# Surrogate-model predictions

ML-r2SCAN+rVV10 with HSE06 band edges run on 1L MoTe2/Ti(11-20) (remark: this method failed a lab check) finished: Schottky barrier to the conduction band = 0.82 eV
ML-r2SCAN+rVV10 with HSE06 band edges run on 1L Bi2Te3/Td-MoTe2 (remark: this method failed a lab check) finished: Schottky barrier to the conduction band = -0.20 eV
ML-r2SCAN+rVV10 with HSE06 band edges run on 1L ZrSe2/Ca2N (remark: this method failed a lab check) finished: Schottky barrier to the conduction band = 0.14 eV
ML-r2SCAN+rVV10 with HSE06 band edges run on 1L h-BN/Tl(0001) (remark: this method failed a lab check) finished: Schottky barrier to the conduction band = 2.17 eV
ML-r2SCAN+rVV10 with HSE06 band edges run on 1L MoSi2N4/HfTe2 (remark: this method failed a lab check) finished: Schottky barrier to the conduction band = 1.24 eV
ML-r2SCAN+rVV10 with HSE06 band edges run on 1L WSSe (Se side down)/HfTe2 (remark: this method failed a lab check) finished: Schottky barrier to the conduction band = 1.53 eV
ML-r2SCAN+rVV10 with HSE06 band edges run on 1L PbI2/Pd(100) (remark: this method failed a lab check) finished: Schottky barrier to the conduction band = 1.00 eV
ML-r2SCAN+rVV10 with HSE06 band edges run on 1L SnS/VSe2 (remark: this method failed a lab check) finished: Schottky barrier to the conduction band = 1.78 eV
ML-r2SCAN+rVV10 with HSE06 band edges run on 1L PbI2/Y(10-10) (remark: this method failed a lab check) finished: Schottky barrier to the conduction band = 1.19 eV
ML-r2SCAN+rVV10 with HSE06 band edges run on 1L α-In2Se3 (octahedral In down)/NiAl(110) (remark: this method failed a lab check) finished: Schottky barrier to the conduction band = -0.15 eV
ML-r2SCAN+rVV10 with HSE06 band edges run on 1L SnS/Pb(110) (remark: this method failed a lab check) finished: Schottky barrier to the conduction band = 0.77 eV
ML-r2SCAN+rVV10 with HSE06 band edges run on 1L InSe/Pt(100) (remark: this method failed a lab check) finished: Schottky barrier to the conduction band = 0.64 eV
ML-r2SCAN+rVV10 with HSE06 band edges run on 1L SnS2/CoSi2(110) (remark: this method failed a lab check) finished: Schottky barrier to the conduction band = 0.58 eV
ML-r2SCAN+rVV10 with HSE06 band edges run on 1L ZrSe3/Au(110) (remark: this method failed a lab check) finished: Schottky barrier to the conduction band = 0.31 eV
ML-r2SCAN+rVV10 with HSE06 band edges run on 1L PdS2/CoSi2(111) (remark: this method failed a lab check) finished: Schottky barrier to the conduction band = 0.76 eV
ML-r2SCAN+rVV10 with HSE06 band edges run on 1L Bi2Se3/Cr(110) (remark: this method failed a lab check) finished: Schottky barrier to the conduction band = -0.47 eV